Estimates, from a fitted model

Each compound, then its ML-estimated band gap E_g [electron volts]
AlZn<sub>2.97</sub>Cd<sub>0.03</sub>PS<sub>7</sub> 3.26
Eu3In0.1Ga0.9P3 0.67
cubic Rb<sub>2</sub>LuNaCl<sub>6</sub> [Fm-3m] 7.18
K<sub>2</sub>AuI<sub>4.8</sub>Br<sub>0.2</sub>O<sub>15</sub> 2.69
BaMgH6O5 5.95
BiOCl<sub>0.21</sub>Br<sub>0.79</sub> 2.78
BiSBr<sub>0.13</sub>Cl<sub>0.87</sub> 1.88
SrLi<sub>2</sub>SnSe<sub>4</sub> 2.25
AgSbSSe 1.39
MnAgS<sub>4</sub> 1.66
cubic Pb<sub>0.9</sub>Sr<sub>0.1</sub>S [Fm-3m] 0.81
Ca<sub>1.9</sub>Ba<sub>0.1</sub>Sn 0.84
Lu<sub>0.995</sub>La<sub>0.005</sub>PO<sub>4</sub> 8.69
tetragonal PrTa<sub>2</sub>IO<sub>4</sub> [P4/mmm] 1.35
LiFe<sub>0.04</sub>Eu<sub>0.96</sub>H<sub>3</sub> 1.46
Ca<sub>3</sub>Ga<sub>2</sub>P<sub>4</sub> 1.64